Estimates for ideal, clean interfaces

At the ML-predicted r²SCAN+rVV10 level, a film of NiAl(110) (Pm-3m) on PbTiO3(100) (Pm-3m) (remark: this method failed a lab check: work of separation) shows a work of separation (WoS) of 1.47 J/m².

According to ML-predicted r²SCAN+rVV10, a film of HfMo2(111) (Fd-3m) on Rb2S(111) (Fm-3m) (remark: this method failed a lab check: work of separation) has a work of separation (WoS) of 1.58 J/m².

At the ML-predicted r²SCAN+rVV10 level, a film of PdCoO2(01-12) (R-3m) on RbTbSe2(10-14) (R-3m) (remark: this method failed a lab check: work of separation) shows a work of separation (WoS) of 0.78 J/m².

According to ML-predicted r²SCAN+rVV10, a film of TiAl3(101) (I4/mmm) on Sr2TiO4(001) (I4/mmm) (remark: this method failed a lab check: work of separation) has a work of separation (WoS) of 1.14 J/m².

At the ML-predicted r²SCAN+rVV10 level, a film of MoO2(10-1) (P2_1/c) on NbSb2(10-1) (C2/m) shows a work of separation (WoS) of 1.08 J/m².

According to ML-predicted r²SCAN+rVV10, a film of Ti3AlC2(0001) (P6_3/mmc) on MoTe2(001) (P2_1/m) has a work of separation (WoS) of 2.26 J/m².

At the ML-predicted r²SCAN+rVV10 level, the Li(110)/B2O3(01−11) (trigonal boria structure) interface (remark: this method failed a lab check: a work of adhesion's change between two substrates) shows an interfacial cleavage energy of 1 J/m².

According to ML-predicted r²SCAN+rVV10, a film of Cu2ZnGeSe4(001) (I-42m) on NdScO3(101) (Pnma) has a work of separation (WoS) of 1.14 J/m².

According to ML-predicted r²SCAN+rVV10, a film of AgLaOS(102) (P4/nmm) on GeTe(110) (Fm-3m) has a work of separation (WoS) of 0.62 J/m².

According to ML-predicted r²SCAN+rVV10, Fm-3m LaSb(100) on Fm-3m CaTe(100) (remark: this method failed a lab check: work of separation) has a work of separation (WoS) of 1.01 J/m².

According to ML-predicted r²SCAN+rVV10, a film of Ni3P(100) (I-4) on Li2Se(110) (Fm-3m) (remark: this method failed a lab check: work of separation) has a work of separation (WoS) of 1.15 J/m².

According to ML-predicted r²SCAN+rVV10, Cmcm V2B3(111) on Fm-3m Pb(111) has a work of separation (WoS) of 1.89 J/m².

At the ML-predicted r²SCAN+rVV10 level, the CoAl(110)/Pb-terminated PbTiO3(100) (tetragonal perovskite structure) interface (remark: this method failed a lab check: a work of adhesion's change between two substrates) shows an interfacial cleavage energy of 1.32 J/m².

At the ML-predicted r²SCAN+rVV10 level, a film of Ta2N(11-2-1) (P-31m) on InPS4(100) (I-4) (remark: this method failed a lab check: work of separation) shows a work of separation (WoS) of 2.1 J/m².

According to ML-predicted r²SCAN+rVV10, P63/mcm Zr5Al3C(10-10) on P-3m1 TiTe2(0001) has a work of separation (WoS) of 1.26 J/m².

According to ML-predicted r²SCAN+rVV10, P63/mmc Dy(10-11) on Pm-3m CoAl(110) has a work of separation (WoS) of 3.17 J/m².

According to ML-predicted r²SCAN+rVV10, Im-3m Li(100) on P-3m1 ZrTe2(0001) has a work of separation (WoS) of 1.52 J/m².

According to ML-predicted r²SCAN+rVV10, a film of Hf5Al3N(10-10) (P6_3/mcm) on RuSi(110) (P2_13) (remark: this method failed a lab check: work of separation) has a work of separation (WoS) of 4.04 J/m².

According to ML-predicted r²SCAN+rVV10, a film of GeSe(100) (Pnma) on Nd2O3(01-11) (P-3m1) has a work of separation (WoS) of 0.65 J/m².

According to ML-predicted r²SCAN+rVV10, a film of IrGe(001) (Pnma) on ZnGeN2(010) (Pna2_1) (remark: this method failed a lab check: work of separation) has a work of separation (WoS) of 2.36 J/m².

According to ML-predicted r²SCAN+rVV10, a film of CaMg2N2(10-11) (P-3m1) on SrSiO3(10-1) (C2/c) has a work of separation (WoS) of 0.65 J/m².

According to ML-predicted r²SCAN+rVV10, a film of GeO2(100) (P4_2/mnm) on K2S(110) (Fm-3m) has a work of separation (WoS) of 0.56 J/m².

At the ML-predicted r²SCAN+rVV10 level, Fd-3m LaRu2(100) on Cmc21 Y3GaO6(110) (remark: this method failed a lab check: work of separation) shows a work of separation (WoS) of 1.67 J/m².

At the ML-predicted r²SCAN+rVV10 level, a film of Ta2AlC(0001) (P6_3/mmc) on CuGaS2(101) (I-42d) (remark: this method failed a lab check: work of separation) shows a work of separation (WoS) of 2.88 J/m².

According to ML-predicted r²SCAN+rVV10, a film of ZrRh3(111) (Pm-3m) on FeP2(010) (Pnnm) (remark: this method failed a lab check: work of separation) has a work of separation (WoS) of 4.54 J/m².

At the ML-predicted r²SCAN+rVV10 level, Pnma PdSi(101) on Fm-3m PbS(100) (remark: this method failed a lab check: work of separation) shows a work of separation (WoS) of 0.99 J/m².

According to ML-predicted r²SCAN+rVV10, a film of CuAlO2(10-10) (P6_3/mmc) on BaSnO3(100) (Pm-3m) has a work of separation (WoS) of 1.28 J/m².

At the ML-predicted r²SCAN+rVV10 level, P63/mmc Ti(0001) on Cmcm Fe3Al2Si4(010) shows a work of separation (WoS) of 4.04 J/m².

At the ML-predicted r²SCAN+rVV10 level, a film of InBi(001) (P4/nmm) on K2PtCl4(001) (P4/mmm) (remark: this method failed a lab check: work of separation) shows a work of separation (WoS) of 0.26 J/m².

At the ML-predicted r²SCAN+rVV10 level, P63/mmc AuSn(0001) on Fm-3m NaF(100) (remark: this method failed a lab check: work of separation) shows a work of separation (WoS) of 0.26 J/m².

According to ML-predicted r²SCAN+rVV10, P63/mmc Hf(0001) on F-43m ScAuSn(110) (remark: this method failed a lab check: work of separation) has a work of separation (WoS) of 3.18 J/m².

At the ML-predicted r²SCAN+rVV10 level, a film of CaMg2N2(0001) (P-3m1) on CdAs2(100) (I4_122) shows a work of separation (WoS) of 0.83 J/m².